README: all listed values are machine-learned estimates of what the stated method would give and should not be cited as calculations or measurements. Some random noise has been added.

Going by estimated r²SCAN, the segregation energy (energy change on moving the dopant from inside the semiconductor to its most stable interface site) for interstitial Co sitting between the AlLaO₃ film and the Ge (001) surface (remark: an idealized interface; a learned potential made the glass) should be -0.4 eV.
The estimated r²SCAN functional places the solute segregation energy (energy with the dopant at its preferred interface site less that with it in the semiconductor) for C substituting for Ge at the boundary between Ge (111) and a film of ScPd₃ (remark: an idealized interface) at -1.0 eV.
If estimated r²SCAN is used for In on the Si sublattice at the boundary between SiGe (001) and a film of W (bcc) (remark: an idealized interface), the resulting interfacial dopant segregation energy is -0.48 eV.
According to estimated r²SCAN, the best-site segregation energy for the IrGe/Ge (110) interface with O at an interstitial site (remark: an idealized interface) equals about -1.0 eV.
The estimated r²SCAN bulk-to-interface segregation energy for one Sc atom in an interstitial position in the interfacial region of TiNi/SiGe (110) (remark: an idealized interface) is -3.5 eV.
The estimated r²SCAN prediction for the segregation energy (best interface site versus semiconductor bulk, negative values favour pile-up) of one Ge atom in place of a host Si atom at the buried interface of AlN₀.₁₄O₁.₂₉-covered Si (001) (remark: an idealized interface; a learned potential made the glass) is 0.39 eV.
[estimated r²SCAN] The bulk-to-interface transfer energy (dopant energy at the best interface site minus that in the semiconductor) for the HfO₂/Si (001) interface with the W_i defect (remark: an idealized interface; a learned potential made the glass) is about 0.0 eV.
